LiPrO2 (I41/amd); ML-r²SCAN+rVV10; conduction-band effective mass: 0.6 m0
Rb2TcI2Cl4 (I4/mmm); ML-r²SCAN+rVV10; conduction-band effective mass: 5 m0
Fr2SbCl5 (I4mm); ML-r²SCAN+rVV10; conduction-band effective mass: 1.2 m0
Fr2TlTiI6 (Immm); ML-r²SCAN+U+rVV10; conduction-band effective mass: 4 m0
Cs24ThU7F48 (P1); ML-r²SCAN+U; conduction-band effective mass: 0.6 m0
RbCoPO4 (P21/c); ML-r²SCAN+U; conduction-band effective mass: 26 m0
Zr7WMo8O32 (I-42m); ML-r²SCAN+U; conduction-band effective mass: 2.2 m0
Cr5CuW8O32 (C2); ML-r2SCAN meta-GGA; conduction-band effective mass: 9 m0
Na2NiTiF8 (Cmmm); ML-r²SCAN+U; conduction-band effective mass: 25 m0
MnCoF7 (P-62c); ML-r²SCAN+U; conduction-band effective mass: 11 m0
CsCuS5 (Ibam); ML-r2SCAN meta-GGA; conduction-band effective mass: 1.8 m0
ZnMoN2 (P63/mmc); ML-r2SCAN meta-GGA; conduction-band effective mass: 0.6 m0
HfTi2O6 (I212121); ML-r2SCAN meta-GGA; conduction-band effective mass: 4 m0
Sr8Sb4SeS (I-4); ML-r²SCAN+rVV10; conduction-band effective mass: 0.4 m0
K11CsMn4O16 (I-42m); ML-r²SCAN+U; conduction-band effective mass: 15 m0
Ca4SeS3 (P2/c); ML-r2SCAN meta-GGA; conduction-band effective mass: 0.4 m0
BaCdSi2As4 (I-4); ML-r2SCAN meta-GGA; conduction-band effective mass: 0.3 m0
K2LiFe(CN)6 (Fm-3m); ML-r2SCAN meta-GGA; conduction-band effective mass: 10 m0
Pd12Ta9O20F29 (I4/m); ML-r2SCAN meta-GGA; conduction-band effective mass: 6 m0
BaPbBr4 (P4/mmm); ML-r²SCAN+rVV10; conduction-band effective mass: 0.4 m0
Ba4CoON3 (Pbca); ML-r2SCAN meta-GGA; conduction-band effective mass: 6 m0
ZnP2(SeO3)4 (Pc); ML-r2SCAN meta-GGA; conduction-band effective mass: 3 m0
C16H16CaO5S (Cmc21); ML-r²SCAN+rVV10; conduction-band effective mass: 5 m0
C9H11Cl2NO2 (P-1); ML-r²SCAN+rVV10; conduction-band effective mass: 7 m0
Dy2OSe2 (P4/nmm); ML-HSE06 with spin–orbit coupling; conduction-band effective mass: 0.4 m0
Sr3Ca6Si2Mo3O22 (P-1); ML-r2SCAN meta-GGA; conduction-band effective mass: 6 m0
Ba4Bi2Se (I-42d); ML-r²SCAN+rVV10; conduction-band effective mass: 0.5 m0
C8H7BrO (Cc); ML-r²SCAN+rVV10; conduction-band effective mass: 5 m0
Pr3WO6(BO3) (P63); ML-r2SCAN meta-GGA; conduction-band effective mass: 3 m0
CsVO2(IO3)2·H2O (P212121); ML-r2SCAN meta-GGA; conduction-band effective mass: 7 m0
RbSrI2Br (P4/nmm); ML-r²SCAN+rVV10; conduction-band effective mass: 0.5 m0
InFe3HS5O3 (P213); ML-r2SCAN meta-GGA; conduction-band effective mass: 10 m0